Estimated by a model fitted to DFT

Q: What does surrogate HSE06 give for O occupying one Hf site directly beside a single I atom replacing O in monoclinic HfO2?
A: The binding energy (positive if they attract) (between neutral defects) is 5.01 eV.

Task: estimate the surrogate HSE06 result for a Sb_Si substitution paired with an extra, interstitial Co atom in diamond cubic Si (Fd-3m).
Answer: binding energy with the Fermi level at the valence band's top -0.46 eV

Q: What does estimated HSE06 give for C at a site normally held by O next to Cl substituting for O in bixbyite In2O3?
A: The binding energy with pair and constituents neutral is 0.11 eV.

Task: estimate the ML-r2SCAN result for carbon migration by the interstitial mechanism in Al2O3 (C2/m) (θ-phase, charge +2).
Answer: migration energy 1.39 eV